Key facts about Cs3Al3Ge7Se20
• ML-estimated bandgap: 2.31 eV
Worth remembering: Hg3Bi2O0.1S1.9Cl8 has an ML-estimated E_g of 3.59 eV.
entry: Ba2Zn3Cl2O4 | ML-estimated band-gap energy | 5.9 electron volts
LiLa2BiO6, ML-estimated bandgap: 2.77 eV (RT)